Machine-learning estimates, not calculations

When cubic Ho<sub>2</sub>O<sub>3</sub>(110) with a hexagonal NbB<sub>2</sub>(10-11) overlayer is calculated with surrogate r2SCAN+rVV10 (remark: this method failed a lab check: work of separation), the separation work is 1.4 J m⁻².